Surrogate-model predictions

1. cubic BN, one C atom in place of a host N atom as a nearest neighbour of an extra K atom between lattice sites: ML-HSE06 (remark: shallow levels aren't counted) thermodynamic +1/0 level above the valence band 0.39 eV
2. monoclinic HfO2, F on O's site next to La on Hf's site: ML-predicted HSE06 (remark: shallow levels aren't counted) +1/0 thermodynamic level (from VBM) 0.51 eV
3. θ-Al2O3, Ca on Al's site next to Hf on Al's site: ML-HSE06 fixed-charge binding energy (q = 0) 0.64 eV
4. bixbyite In2O3, extra O atom between lattice sites paired with the Cl interstitial at nearest-neighbour distance: estimated HSE06 (remark: shallow levels aren't counted) energy of the +2/+1 transition above the valence band top 0.56 eV
5. β-Ga2O3 [C2/m], As_Ga substitution next to interstitial H: ML-predicted HSE06 (remark: shallow levels aren't counted) +3/+1 ionization level above the VBM 2.36 eV
6. α-quartz SiO2, Be on the Si sublattice in the first coordination shell of Zr occupying one Si site: ML-estimated HSE06 charge-conserving binding energy for Be_Si(+1) + Zr_Si(0) → Be_Si–Zr_Si(+1) 0.9 eV
7. silicon, Ag_Si-Ag_Si complex: surrogate HSE06 (remark: shallow levels aren't counted) -1/-2 ionization level above the VBM 1.05 eV
8. monoclinic ZrO2, complex of a single Zr vacancy and interstitial Mn at nearest-neighbour separation: ML-HSE06 fixed-charge binding energy (q = +1) 4.53 eV
9. La2O3, interstitial Zr carrying total charge +4, hexagonal: estimated r2SCAN migration barrier 1.83 eV
10. germanium, P_Ge-Te_Ge pair: estimated HSE06 association energy for P_Ge(+1) + Te_Ge(+2) + 2 e⁻ → P_Ge–Te_Ge(+1) 0.33 eV
11. 4H-SiC, nearest-neighbour pair of Sc substituting for Si and a single Sb atom replacing C: ML-HSE06 association energy for Sb_C(+2) + Sc_Si(0) + h⁺ → Sb_C–Sc_Si(+3) 1.27 eV
12. wurtzite AlN, Cd on the Al sublattice paired with Sc at a site normally held by Al at nearest-neighbour distance: ML-predicted HSE06 (remark: shallow levels aren't counted) energy of the 0/-1 transition above the valence band top 0.95 eV
13. zinc-blende GaAs, complex of F at an interstitial site and a single Cu atom replacing Ga at nearest-neighbour separation: ML-HSE06 complex binding energy with E_F at the conduction band's bottom -0.59 eV
14. InGaZnO4 [P2/m], Ag_Zn substitutional defect immediately neighbouring the H interstitial, an ordered alloy: surrogate HSE06 binding energy for E_F pinned at the valence band's top 0.03 eV
15. wurtzite GaN, As on Ga's site next to interstitial Na: estimated HSE06 binding energy (Fermi level at the valence band's top) -0.95 eV